Surrogate-model predictions

{"compound": "AlN (aluminium nitride)", "system": "Cr_{i} diffusion, q=+2", "method": "surrogate r2SCAN meta-GGA", "migration barrier [eV]": 2.36}
{"compound": "GaN (gallium mononitride)", "system": "fluorine–chlorine defect pair (F_{i}–Cl_{N})", "method": "estimated HSE06 hybrid DFT", "binding energy of the complex (Cl_{N}^{••} + F_{i}′ -> (Cl_{N}-F_{i})^{•}, positive if bound) [eV]": 1.39}
{"compound": "MoS2 (moly disulfide)", "space_group": "P63/mmc, hexagonal", "system": "O_{i} diffusion, bulk 2H, q=-2", "method": "estimated HSE06 hybrid DFT", "migration barrier [eV]": 1.58}
{"compound": "monoclinic hafnium(IV) oxide", "system": "vanadium interstitial defect adjacent to a carbon atom occupying an oxygen lattice site", "method": "estimated HSE06 hybrid DFT", "remark": "shallow levels aren't counted", "(3+/5+) defect level above the top of the valence band [eV]": 1.99}
{"compound": "α-quartz SiO2", "space_group": "P3221", "system": "Sc on Si's site next to Zn on Si's site", "method": "surrogate HSE06 hybrid DFT", "binding energy of the complex (Fermi energy at mid-gap, positive if bound) [eV]": -1.32}
{"compound": "cubic Sc2O3", "space_group": "Ia-3", "system": "Y on Sc's site next to Y on Sc's site", "method": "estimated HSE06 hybrid DFT", "binding energy of the complex (Fermi energy at the conduction band edge, positive if bound) [eV]": 0.27}
{"compound": "ordered Hf0.5Zr0.5O2", "space_group": "Pc, monoclinic", "system": "cobalt–lanthanum defect pair (Co_{i}–La_{Zr}), compositionally ordered alloy", "method": "estimated HSE06 hybrid DFT", "remark": "shallow levels aren't counted", "(2+/3+) defect level below the bottom of the conduction band [eV]": 4.6}
{"compound": "hexagonal La2O3", "space_group": "P-3m1", "system": "C on O's site next to interstitial Be", "method": "estimated HSE06 hybrid DFT", "binding energy of the complex (C_{O}^{••••••} + Be_{i}^{••} -> (C_{O}-Be_{i})^{••••••••}, positive if bound) [eV]": -1.44}
{"compound": "Si (elemental silicon)", "system": "nickel–vacancy defect pair (Ni_{i}–Va_{Si})", "method": "estimated HSE06 hybrid DFT", "remark": "shallow levels aren't counted", "(2-/-) defect level above the top of the valence band [eV]": 0.97}
{"compound": "beta-trisilicon tetranitride", "system": "yttrium–hafnium defect pair (Y_{Si}–Hf_{Si})", "method": "ML-predicted HSE06 hybrid DFT", "binding energy of the complex (neutral pair from neutral constituents, positive if bound) [eV]": 0.24}
{"compound": "cubic yttrium sesquioxide", "system": "carbon–fluorine defect pair (C_{i}–F_{O})", "method": "surrogate HSE06 hybrid DFT", "remark": "shallow levels aren't counted", "(2+/3+) defect level below the bottom of the conduction band [eV]": 3.3}
{"compound": "cubic BAs", "space_group": "F-43m", "system": "Si on As's site next to W on B's site", "method": "ML-estimated HSE06 hybrid DFT", "remark": "shallow levels aren't counted", "(0/+) defect level above the top of the valence band [eV]": 1.21}
{"compound": "romarchite (tin(II) oxide)", "system": "chlorine–lanthanum defect pair (Cl_{i}–La_{Sn})", "method": "surrogate HSE06 hybrid DFT", "remark": "shallow levels aren't counted", "(0/2+) defect level above the top of the valence band [eV]": 0.08}
{"compound": "GaAs", "space_group": "F-43m", "system": "Hf migration by the interstitial mechanism, zinc-blende, charge +2", "method": "ML-estimated HSE06 hybrid DFT", "migration barrier [eV]": 1.83}
{"compound": "4H-SiC", "space_group": "P63mc", "system": "K on C's site next to N on C's site", "method": "ML-estimated HSE06 hybrid DFT", "binding energy of the complex (neutral pair from neutral constituents, positive if bound) [eV]": 2.93}
{"compound": "ZnTe (zinc telluride)", "system": "diffusion of the O_{Te}-Va_{Te} complex, q=+2", "method": "ML-r2SCAN meta-GGA", "migration barrier [eV]": 1.53}
{"compound": "TaN (tantalum(III) nitride)", "space_group": "P-6m2, hexagonal", "system": "diffusion of the Ni_{N}-Va_{N} complex, WC-type", "method": "ML-r2SCAN meta-GGA", "migration barrier [eV]": 4.32}
{"compound": "Cu2O", "space_group": "Pn-3m", "system": "In on Cu's site next to La on Cu's site", "method": "surrogate HSE06 hybrid DFT", "binding energy of the complex (Fermi energy at the valence band edge, positive if bound) [eV]": -0.87}
{"compound": "rutile SnO2", "space_group": "P42/mnm", "system": "P on O's site next to Ti on Sn's site", "method": "surrogate HSE06 hybrid DFT", "binding energy of the complex (P_{O}^{•} + Ti_{Sn}^{×} -> (P_{O}-Ti_{Sn})^{•}, positive if bound) [eV]": 0.7}
{"compound": "InGaZnO4 (indium gallium zinc oxide)", "space_group": "P2/m, monoclinic", "system": "strontium–aluminum defect pair (Sr_{In}–Al_{Ga}), compositionally ordered alloy", "method": "ML-HSE06 hybrid DFT", "remark": "shallow levels aren't counted", "(0/+) defect level above the top of the valence band [eV]": 0.21}
{"compound": "SrTiO3 (strontium titanium trioxide)", "space_group": "I4/mcm, tetragonal", "system": "F_{i} diffusion, tetragonal, q=-1", "method": "surrogate r2SCAN meta-GGA", "migration barrier [eV]": 1.08}
{"compound": "beta-gallium sesquioxide", "system": "scandium–magnesium defect pair (Sc_{Ga}–Mg_{Ga})", "method": "ML-HSE06 hybrid DFT", "binding energy of the complex (Mg_{Ga}^{×} + Sc_{Ga}^{×} -> (Mg_{Ga}-Sc_{Ga})^{×}, positive if bound) [eV]": 0.06}
{"compound": "GaSb (gallium(III) antimonide)", "system": "chlorine–zinc defect pair (Cl_{i}–Zn_{Ga})", "method": "ML-estimated HSE06 hybrid DFT", "binding energy of the complex (Zn_{Ga}′ + Cl_{i}^{•} -> (Zn_{Ga}-Cl_{i})^{×}, positive if bound) [eV]": 0.4}
{"compound": "alpha-aluminum(III) oxide", "system": "chromium–nitrogen defect pair (Cr_{i}–N_{O})", "method": "ML-HSE06 hybrid DFT", "binding energy of the complex (N_{O}^{×} + Cr_{i}^{•••} -> (N_{O}-Cr_{i})^{•••}, positive if bound) [eV]": 0.84}